Learned estimates of DFT results for known or invented materials (not calculations)

ML-DFT-r2SCAN gives CaRuSbO6 (P312) (at 300 K) an isotopically pure lattice thermal conductivity of 9.5 W/(m K).

ML-DFT-r2SCAN predicts that TbZrTa6B8 (P-42m) has a phonon-limited resistivity at 300 K of 19.3 μΩ cm.

ML-DFT-r2SCAN predicts that CsCa(NO2)3 (R3) has a hole mass of 5.8 m_e.

an ML model of a dielectric-dependent hybrid with spin–orbit coupling gives a β-Ga0.5Al1.5O3/β-In0.5Al1.5O3 heterostructure, coherently strained to (−201)-oriented β-Al1.5Ga0.5O3 (remark: this method failed a lab check) an electron barrier from the first layer into the second of -0.43 eV.